Machine-learning estimates, not calculations

formula; space group; system; method; remark; result
corundum (Al₂O₃); -; defect pair of a Cl interstitial and a Fe interstitial; ML-predicted HSE06; shallow levels aren't counted; (-/0) charge transition level above the VBM 5.55 eV
CuAu-I ordered InGaAs₂; No. 115; defect pair of a Sn substitutional on In and a Sr substitutional on In, ordered mixed crystal; estimated HSE06; -; binding energy for neutral pair from neutral constituents (isolated defects minus complex) 0.89 eV